Task: estimate the ML-r2SCAN meta-GGA result for Ga$_{3}$BaSr$_{4}$ in Pmm2.
Answer: ε$_{2}$ at 0.75 eV excluding the intraband (Drude) term 26

Task: estimate the ML-r2SCAN meta-GGA result for RaSrGaF in I4mm.
Answer: ε$_{2}$ at 0.75 eV excluding the intraband (Drude) term 13

Task: estimate the ML-r2SCAN+rVV10 result for NiTeAs in P3m1.
Answer: ε$_{2}$ at 0.75 eV excluding the intraband (Drude) term 38

Task: estimate the ML-r2SCAN+U result for InZrBa$_{2}$N$_{6}$ in P2$_{1}$/m.
Answer: ε$_{2}$ at 0.75 eV excluding the intraband (Drude) term 8

Task: estimate the ML-r2SCAN meta-GGA result for Al$_{2}$BiTi$_{5}$ in I4/mmm.
Answer: ε$_{2}$ at 0.75 eV excluding the intraband (Drude) term 45

Task: estimate the ML-r2SCAN meta-GGA result for La4Rh7P6 in Im-3m.
Answer: ε$_{2}$ at 0.75 eV excluding the intraband (Drude) term 39

Task: estimate the ML-r2SCAN meta-GGA result for Al$_{2}$MgIn in P4/mmm.
Answer: ε$_{2}$ at 0.75 eV excluding the intraband (Drude) term 59

Task: estimate the ML-r2SCAN meta-GGA result for Rh$_{4}$YP$_{2}$ in R$\bar{3}$m.
Answer: ε$_{2}$ at 0.75 eV excluding the intraband (Drude) term 33